Machine-learning estimates, not calculations

With estimated HSE06, we obtain for N on O's site next to Se on O's site in wurtzite BeO (remark: shallow levels aren't counted) a ε(+2/+1) referenced to the valence band edge of 1.25 eV.
With ML-HSE06, we obtain for the Cu-on-Hf substitution as a nearest neighbour of a vacancy left by a missing Hf atom in monoclinic HfO2 (remark: shallow levels aren't counted) a (-4/-5) level measured from the valence band maximum of 2.48 eV.
Calculations on the first-neighbour pair formed by the Cr_i defect and substitutional Ag on the Si site in diamond cubic Si in Fd-3m with estimated HSE06 (remark: shallow levels aren't counted) yield a (0/-1) level measured from the valence band maximum of 0.89 eV.
With surrogate HSE06, we obtain for Si at a B site paired with a Be_i interstitial in bulk hexagonal BN (remark: shallow levels aren't counted) an energy of the +1/-1 transition above the valence band top of 4.65 eV.
With ML-predicted HSE06, we obtain for the Al_Zn-C_i complex in wurtzite ZnO (remark: shallow levels aren't counted) a position of the +2/+1 level above the VBM of 1.13 eV.
With ML-estimated HSE06, we obtain for the 1NN complex of Be at an interstitial site with Si on the C sublattice in C in Fd-3m (remark: shallow levels aren't counted) a +1/0 level relative to the VBM of 3.26 eV.
Calculations on the 1NN complex of a single Sr atom replacing Al with Ga occupying one Al site in θ-Al2O3 with ML-estimated HSE06 (remark: shallow levels aren't counted) yield a ε(+2/+1) above the valence band maximum of 0.11 eV.
With estimated HSE06, we obtain for Li on Si's site next to N on O's site in quartz (SiO2) in P3221 (remark: shallow levels aren't counted) a transition level above valence band (-1/-2) of 4.74 eV.
With surrogate HSE06, we obtain for the Re-on-Si substitution immediately neighbouring substitutional Be on the Si site in SiGe, ordered as zinc blende (the real alloy is random) (remark: shallow levels aren't counted) a thermodynamic 0/-1 level above the valence band of 0.61 eV.
With ML-estimated HSE06, we obtain for the Zn_C-Be_i pair in 4H-SiC in P63mc (remark: shallow levels aren't counted) a +1/0 thermodynamic level (from VBM) of 0.78 eV.
With ML-estimated HSE06, we obtain for the Hf_Ge-Na_Ge complex in quartz-type GeO2 (remark: shallow levels aren't counted) a thermodynamic charge transition level (-2/-3) from the valence band of 3.53 eV.
With ML-predicted HSE06, we obtain for a single Be atom replacing Zr and W on the Zr sublattice side by side in monoclinic ZrO2 in P21/c (remark: shallow levels aren't counted) a transition level above valence band (0/-1) of 3.47 eV.